# Estimates from a network trained on simulations (not simulated directly)

[ML-r2SCAN meta-GGA] magnesium cobalt telluride MgCo₇Te₂ (#69): elastic constant C66 = 42 GPa
[ML-r2SCAN meta-GGA] PrMgGe (I4/mmm): elastic constant C66 = 78 GPa
[ML-r2SCAN+U] copper mercury manganese oxide CuHgMn₂O₆ (#2): elastic constant C66 = 59 GPa
[ML-r2SCAN meta-GGA] Na₃BeLuSi₂O₈ (#15): elastic constant C66 = 53 GPa